Surrogate-model predictions

According to ML-HSE06, C on N's site next to Y on Ga's site in wurtzite GaN (remark: shallow levels aren't counted) has a 0/-1 level relative to the VBM of 1.4 eV.

At the surrogate HSE06 level, the Al_Si-Cl_i complex in silicon shows a binding energy for Al_Si(-1) + Cl_i(+1) → Al_Si–Cl_i(0) of 1 eV.

At the ML-predicted r2SCAN level, the interstitial Al atom [+3] in monoclinic ZrO2 shows a migration barrier of 2.17 eV.

According to estimated HSE06, La substituting for Zr in the first coordination shell of one Sr atom in place of a host Zr atom in zircon (ZrSiO4) (remark: shallow levels aren't counted) has a E(0/-1) − E_VBM of 0.61 eV.

At the surrogate HSE06 level, substitutional Ca on the Hf sublattice next to Zr in place of one O atom in Hf0.5Zr0.5O2 in hafnia's polar orthorhombic form, with Hf and Zr in alternate (001) planes shows a binding energy for Ca_Hf(-2) + Zr_O(+2) → Ca_Hf–Zr_O(0) of 1.36 eV.

At the surrogate HSE06 hybrid DFT level, S on C's site next to interstitial vanadium (V, which isn't a vacancy) in 3C-SiC (F-43m) (remark: shallow levels aren't counted) shows a (+3/+2) CTL above the VBM of 0.89 eV.

According to ML-r2SCAN, vacancy-mediated Ga_Ge (V_Ge partner) with charge 0 in germanium has a migration barrier of 0.92 eV.

According to ML-estimated HSE06, a nearest-neighbor pair of interstitial C and substitutional Sb on the C sublattice in diamond has a binding energy (positive if they attract) (Sb_C(+1) + C_i(0) → Sb_C–C_i(+1)) of 1.64 eV.

At the estimated HSE06 level, substitutional As on the In site and Ge substituting for Zn side by side in InGaZnO4 (P2/m) (an ordered alloy) (remark: shallow levels aren't counted) shows a +4/+2 thermodynamic level (from VBM) of 1.93 eV.

At the ML-r2SCAN level, Nb(C) diffusing via V(C) in TiC (Fm-3m) (rock-salt) shows a diffusion barrier of 5.3 eV.

At the ML-predicted HSE06 level, Br on N's site next to interstitial Fe in wurtzite AlN shows a binding energy of the complex formed via Br_N(+2) + Fe_i(+1) → Br_N–Fe_i(+3) of -1.2 eV.

At the ML-predicted HSE06 level, the +3 state of Br interstitial in rutile TiO2 shows an activation energy for migration of 1.21 eV.

At the surrogate HSE06 level, an extra Mn atom between lattice sites in the first coordination shell of an extra O atom between lattice sites in β-Si3N4 (remark: shallow levels aren't counted) shows a thermodynamic charge transition level (-1/-2) from the valence band of 4.67 eV.

At the ML-predicted HSE06 level, Ti on Hf's site next to interstitial Cr in monoclinic HfO2 (P21/c) shows a neutral-state association energy of 0.95 eV.

According to ML-predicted HSE06, the H_i-Li_i complex in bixbyite Y2O3 (remark: shallow levels aren't counted) has a transition level below conduction band (+2/0) of 2.5 eV.

According to surrogate HSE06, Si at a Ge site next to a Ni atom at an interstitial site in hexagonal GeO2 has a binding energy of the complex formed via Si_Ge(0) + Ni_i(+2) → Si_Ge–Ni_i(+2) of 0.02 eV.

According to surrogate HSE06, a complex of Fe at a site normally held by Si and the Ga-on-Si substitution at nearest-neighbour separation in alpha-quartz SiO2 (remark: shallow levels aren't counted) has a thermodynamic -1/-2 level above the valence band of 3.65 eV.

According to ML-estimated r2SCAN, phosphorus migration by the vacancy mechanism in Ga2O3 (C2/m) (β-phase, on O's site, paired with a vacancy of O, charge +1) has a diffusion barrier of 2.49 eV.

According to ML-r2SCAN, the Re_Ga–V_Ga complex in charge state 0 in GaSb (F-43m) (zinc-blende) has a migration enthalpy of 1.74 eV.

At the ML-predicted HSE06 level, a nearest-neighbor pair of a Fe_La substitution and C in place of one O atom in hexagonal La2O3 (remark: shallow levels aren't counted) shows a (+6/+5) level measured from the valence band maximum of 1.44 eV.

At the ML-HSE06 level, S on the As sublattice next to Hf substituting for Ga in zinc-blende GaAs (remark: shallow levels aren't counted) shows a charge transition level (+2/0) below the conduction band minimum of 0.31 eV.

According to ML-estimated HSE06, the 1NN complex of the Te_O substitutional defect with one Ge atom in place of a host Al atom in α-Al2O3 (remark: shallow levels aren't counted) has a +3/+2 level, VBM-referenced of 1.18 eV.

According to estimated HSE06, Ag on B's site next to As on B's site in c-BAs has a complex binding energy, Ag_B(0) + As_B(+2) → Ag_B–As_B(+2) of 0.42 eV.

At the ML-HSE06 level, a Li_La substitution beside Hf at a La site in rhombohedral LaAlO3 shows a pair binding energy (Hf_La(+1) + Li_La(-2) → Hf_La–Li_La(-1)) of 0.47 eV.

According to surrogate HSE06, Al on Zn's site next to C on Zn's site in sphalerite ZnTe (remark: shallow levels aren't counted) has a transition level above valence band (+3/+1) of 0.48 eV.

According to ML-HSE06, a nearest-neighbor pair of Si on the Hf site and Ge in place of one Si atom in hafnon (HfSiO4) has a binding energy of the neutral pair of 0.45 eV.

According to surrogate HSE06, Zn occupying one Ca site immediately neighbouring Sr occupying one Ca site in fluorite CaF2 (remark: shallow levels aren't counted) has a +1/0 level relative to the VBM of 1.22 eV.

According to ML-estimated HSE06, Sc at a site normally held by Mo as a nearest neighbour of the Na_Mo substitutional defect in bulk 2H-MoS2 has a binding energy for all-neutral constituents of 0.81 eV.

According to estimated HSE06, Ag on the Si sublattice with an interstitial Cl atom as its nearest neighbour in orthorhombic Si2N2O (remark: shallow levels aren't counted) has a transition level above valence band (-1/-2) of 2.68 eV.

At the estimated HSE06 level, the nearest-neighbour pair of Ge on the In sublattice and an empty In lattice site in zinc-blende InP (remark: shallow levels aren't counted) shows a transition level above valence band (0/-1) of 0.43 eV.

At the ML-predicted HSE06 level, the interstitial W atom, q = +2 in SrTiO3 (tetragonal) shows a diffusion barrier of 2.05 eV.

At the ML-predicted r2SCAN level, Pt_int^+1 in orthorhombic YF3 shows a rate-limiting migration barrier of 1.48 eV.